Al₃TaO₇ in P1̄; ML-DFT-r2SCAN; mean polar LO phonon energy: 85.1 meV
ordered Cs₁.₅KLi₀.₅Sb in P1̄; ML-r2SCAN+rVV10; VB1–VB2 splitting: 0.014 eV